Within ML-r2SCAN meta-GGA, orthorhombic Y2AgPt [Pmn2_1, orthorhombic] is found to have an interband ε2 (2 eV) of 11.5.
cubic Ni21Sb2P6 [Fm-3m, cubic] was studied in ML-r2SCAN meta-GGA, where its interband ε2 (2 eV) equals 16.0.